## CoHf₃Te in P2₁/m, monoclinic, neutral Te vacancy (V_Te), Te-rich limit
ML-r2SCAN+rVV10 results
defect formation energy: 3.72 eV

## indium orthophosphate (InPO₄) in Cmcm, orthorhombic, neutral In vacancy (V_In), In-rich limit
ML-DFT-r2SCAN results
defect formation energy: 10.20 eV